ML estimates for real and hypothetical materials.

Rh2Si on 4H-SiC(0001)
functional: ML-r2SCAN
interface energy E<sub>int</sub>: 1.4 J m⁻²

vanadium/α-Ga<sub>2</sub>O<sub>3</sub> (0001) interface
functional: ML-r2SCAN
interface energy E<sub>int</sub>: -3.0 J m⁻²